Estimates only: a machine-learned model predicted what each named method would give, and no value below is a calculation or measurement. Some random noise has been added.

As for the nearest-neighbour configuration of the As-on-O substitution and an interstitial Co atom in rock-salt MgO, the binding energy (separated minus paired, all defects neutral) with ML-predicted HSE06 comes out at 5.9 eV.
According to ML-predicted HSE06, the association energy (energy released on pairing, with all species neutral) for the 1NN complex of Ca occupying one Zn site with the Si-on-S substitution in ZnS (F-43m) equals 0.7 eV.
Estimated defect-pair binding energy for a complex of an interstitial Mo atom and a single B interstitial at nearest-neighbour separation in wurtzite AlN (remark: all defects neutral) (ML-predicted HSE06): 1.9 eV.
If you need the pair stabilization energy (energy saved by combining two neutral defects into a neutral complex) for the B interstitial and Sb on the As sublattice in adjacent positions in the BAs lattice, ML-predicted HSE06 gives 0.09 eV.
The binding energy (energy released when two neutral defects form a neutral pair) obtained with ML-predicted HSE06 for one Pt atom in an interstitial position and the O monovacancy side by side in wurtzite BeO is 6.56 eV.
Within ML-predicted HSE06, the pair stabilization energy (energy saved by combining two neutral defects into a neutral complex) for the nearest-neighbour configuration of one P atom in place of a host Hf atom and the S_i defect in HfSiO4 (I41/amd) comes to about 6.8 eV.
ML-predicted HSE06 predicts the defect-pair binding energy for a defect pair in AlAs with the Mn interstitial next to one Mo atom in place of a host Al atom (remark: all defects neutral) to be 1.7 eV.
Entry for the nearest-neighbour pair of an interstitial Ta atom and the Cl interstitial in rutile GeO2: ML-predicted HSE06 binding energy (drop in energy from two distant neutral defects to one neutral pair) = about 3.6 eV.
The ML-predicted HSE06 result for the pair binding energy of an added Pt atom on top of the layer paired with Fe on the W sublattice at nearest-neighbour distance in monolayer WSe2 (remark: all defects neutral) is 2.3 eV.
Within ML-predicted HSE06, the pair dissociation energy (energy needed to split the neutral pair into isolated neutral defects) for the first-neighbour pair formed by a single B atom replacing Al and the Sb-on-O substitution in rhombohedral LaAlO3 comes to 1.97 eV.
In the case of one H atom in place of a host P atom paired with an extra Hf atom between lattice sites at nearest-neighbour distance in GaP, the neutral-state binding energy from ML-predicted HSE06 is about 2.9 eV.
The pair stabilization energy (energy saved by combining two neutral defects into a neutral complex) for the Hf interstitial immediately neighbouring one Zn atom in an interstitial position in In0.5Ga0.5As, with In and Ga in alternate (001) planes (the real alloy is mostly random), according to ML-predicted HSE06, is about 0.5 eV.
We report the ML-predicted HSE06 defect binding energy (pair and separate parts all uncharged, positive means bound) for an extra C atom between lattice sites and substitutional Te on the P site side by side in InP as about 0.9 eV.
In the case of interstitial Sc adjacent to Cu at a site normally held by Al in θ-Al2O3, the pair dissociation energy (energy needed to split the neutral pair into isolated neutral defects) from ML-predicted HSE06 is 8.8 eV.
ML-predicted HSE06 | the first-neighbour pair formed by a single N interstitial and the Si_Te substitutional defect in zinc-blende ZnTe (remark: all defects neutral) | pairwise binding energy | about 3.3 eV
